Calculated results with some random noise added

Formula; Symmetry; Case; Functional; Remark; Result
zinc-blende InP; -; complex of P on the In sublattice and Se occupying one P site at nearest-neighbour separation; approximate HSE06; -; complex binding energy for total charge +2 0.08 eV
rutile TiO2; P42/mnm; nearest-neighbour pair of Ga occupying one Ti site and the Mg-on-Ti substitution; approximate HSE06; "sensitive to the host's soft mode; Ga_Ti–Mg_Ti(0) may not be converged"; energy released by the reaction Ga_Ti(0) + Mg_Ti(0) → Ga_Ti–Mg_Ti(0) 0.42 eV
diamond cubic Si; Fd-3m; first-neighbour pair formed by substitutional Zn on the Si site and an extra Co atom between lattice sites; approximate HSE06; -; neutral-state association energy 1.6 eV
diamond-cubic Ge; Fd-3m; substitutional Al on the Ge site with one Si atom in place of a host Ge atom as its nearest neighbour; approximate HSE06; -; E_B (neutral) 0.34 eV
alpha-quartz GeO2; P3121; one Al atom in place of a host Ge atom with Hf at a site normally held by Ge as its nearest neighbour; approximate HSE06; -; binding energy (positive if they attract) (Al_Ge(0) + Hf_Ge(0) → Al_Ge–Hf_Ge(0)) 0.48 eV
HfO2; Pca21; N_O bound to a nearest-neighbour O vacancy in charge state +1, polar orthorhombic; approximate r2SCAN; -; diffusion barrier (along [0 0 1]) 1.27 eV
β-Ga2O3; -; Ga vacancy; approximate HSE06; "v_Ga(+1) can rearrange into a lower defect; the host may rearrange around v_Ga(+1); v_Ga can rearrange into a lower defect"; location of ε(+1/-1) above the valence band edge 1.47 eV
InGaZnO4; P2/m; substitutional N on the O site paired with the N_O substitutional defect at nearest-neighbour distance, an ordered alloy; approximate HSE06; "N_O–N_O(+4) can rearrange into a lower defect; N_O–N_O(+4) may not be converged; N_O–N_O(+3) may not be converged"; +4/+3 level, VBM-referenced 0.98 eV
rutile SnO2; -; interstitial Zr atom carrying total charge +4; approximate HSE06; -; rate-limiting migration barrier (along [0 0 1]) 1.19 eV
hafnon (HfSiO4); -; Ti_Hf substitutional defect and the Si_Hf substitutional defect side by side; approximate HSE06; -; binding energy (positive if they attract) (Si_Hf(-2) + Ti_Hf(-1) → Si_Hf–Ti_Hf(-3)) -0.08 eV
diamond; -; mobile interstitial As in charge state +1, unpaired electrons: 2; approximate HSE06; "If the spin changes on the way, to 0 unpaired electrons, the barrier in r2SCAN could be as low as 7.98 eV; If the spin changes on the way, to 0 unpaired electrons, the barrier in HSE06 could be as low as 7.86 eV"; hopping barrier for long-range diffusion (in all three dimensions) 8.21 eV
zinc-blende GaAs; F-43m; Se_As substitution beside Ga replacing an As atom; approximate HSE06; -; ε(0/-1) above the valence band maximum 0.84 eV